Learned estimates of DFT results for known or invented materials.

ML-r²SCAN predicts that RbClF6 in R-3m has an electron effective mass of 5 m_e.